Task: estimate the ML-r2SCAN+U+rVV10 result for AgBr₄Cr (P2/m, No. 10).
Answer: energy difference from the first conduction band to the next with the same spin 0.18 eV

Q: What does ML-r2SCAN+U+rVV10 give for CoH₄O₁₄P₄Sr (P1̄, No. 2)?
A: The energy difference from the first conduction band to the next with the same spin is 0.60 eV.

Q: What does ML-r2SCAN+U give for Cu₇F₃₂FeGa₈ (P1̄, No. 2)?
A: The energy difference from the first conduction band to the next with the same spin is 0.46 eV.

Q: What does ML-r²SCAN give for CuN₂O₇Sr (Pnma, No. 62)?
A: The energy difference from the first conduction band to the next with the same spin is 0.00 eV.

Q: What does ML-r2SCAN+U give for CsGaCrF6 (Imma)?
A: The energy difference from the first conduction band to the next with the same spin is 1.03 eV.

Task: estimate the ML-r2SCAN+U result for CuO₆ScV₂ (R3, No. 146).
Answer: energy difference from the first conduction band to the next with the same spin 0.13 eV

Task: estimate the ML-r2SCAN+U result for AgCl₆KMo (P3̄1c, No. 163).
Answer: energy difference from the first conduction band to the next with the same spin 0.02 eV

Task: estimate the ML-r²SCAN result for CsF₆RuTl (Imm2, No. 44).
Answer: energy difference from the first conduction band to the next with the same spin 0.02 eV

Q: What does ML-r2SCAN+U give for CaO₃V (C2/m, No. 12)?
A: The energy difference from the first conduction band to the next with the same spin is 0.06 eV.

Task: estimate the ML-r2SCAN+rVV10 result for Cl₆HKOs (P1, No. 1).
Answer: energy difference from the first conduction band to the next with the same spin 0.07 eV

Task: estimate the ML-r2SCAN+U result for Ba3MnTi2O8 (P-3m1).
Answer: energy difference from the first conduction band to the next with the same spin 0.05 eV

Task: estimate the ML-r²SCAN result for CrNa₄O₈Rh₃ (R3̄m, No. 166).
Answer: energy difference from the first conduction band to the next with the same spin 0.10 eV

Q: What does ML-r2SCAN+U give for Cl₄NNiO₃Rb₃ (Pnma, No. 62)?
A: The energy difference from the first conduction band to the next with the same spin is 0.00 eV.

Q: What does ML-r2SCAN+U give for FeCoSb2Cl2F9 (P-1)?
A: The energy difference from the first conduction band to the next with the same spin is 0.10 eV.

Task: estimate the ML-r2SCAN+U result for NaCr(HPO4)2 (C2/c).
Answer: energy difference from the first conduction band to the next with the same spin 0.01 eV

Q: What does ML-r2SCAN+U give for AlF₁₂Mn₂O₂V (Pmc2₁, No. 26)?
A: The energy difference from the first conduction band to the next with the same spin is 0.02 eV.

Task: estimate the ML-r²SCAN result for F₆MnTl₃ (R3̄m, No. 166).
Answer: energy difference from the first conduction band to the next with the same spin 0.97 eV

Task: estimate the ML-r2SCAN+U result for CrFeO₄ (P1, No. 1).
Answer: energy difference from the first conduction band to the next with the same spin 0.06 eV

Task: estimate the ML-r²SCAN result for ClFeO₃Pu (C2/m, No. 12).
Answer: energy difference from the first conduction band to the next with the same spin 0.02 eV

Task: estimate the ML-r2SCAN+U result for ZnV2TeO8 (P21/c).
Answer: energy difference from the first conduction band to the next with the same spin 0.01 eV

Task: estimate the ML-r2SCAN+U result for Sr4Mn2Ni3As2O16 (Cc).
Answer: energy difference from the first conduction band to the next with the same spin 0.05 eV

Q: What does ML-r2SCAN+rVV10 give for CuC₁₀P₂H₆Br₆ (P1̄, No. 2)?
A: The energy difference from the first conduction band to the next with the same spin is 1.30 eV.

Task: estimate the ML-r²SCAN result for F₆Rb₂Ru (I4/mmm, No. 139).
Answer: energy difference from the first conduction band to the next with the same spin 0.00 eV

Q: What does ML-r2SCAN+U give for NiO₆Sr₂Ti (Fm3̄m, No. 225)?
A: The energy difference from the first conduction band to the next with the same spin is 0.03 eV.

Q: What does ML-r2SCAN+U give for CoO₆Sr₂W (C2/m, No. 12)?
A: The energy difference from the first conduction band to the next with the same spin is 0.20 eV.

Task: estimate the ML-r2SCAN+U result for CrF₇MgSr (P2₁/c, No. 14).
Answer: energy difference from the first conduction band to the next with the same spin 0.00 eV

Q: What does ML-r2SCAN+U give for NaBaVF6 (P3m1)?
A: The energy difference from the first conduction band to the next with the same spin is 1.80 eV.

Q: What does ML-r2SCAN+U give for BaCoF₅ (C2/c, No. 15)?
A: The energy difference from the first conduction band to the next with the same spin is 0.03 eV.

Q: What does ML-r²SCAN give for K4CdPu3O12 (Im-3m)?
A: The energy difference from the first conduction band to the next with the same spin is 0.05 eV.

Q: What does ML-r2SCAN+U give for GeInNi₂O₆ (P1, No. 1)?
A: The energy difference from the first conduction band to the next with the same spin is 1.79 eV.

Task: estimate the ML-r2SCAN+U+rVV10 result for Mo4H3ICl12 (P-1).
Answer: energy difference from the first conduction band to the next with the same spin 0.02 eV

Task: estimate the ML-r2SCAN+U result for As₂MnO₈Ti (Cmmm, No. 65).
Answer: energy difference from the first conduction band to the next with the same spin 0.72 eV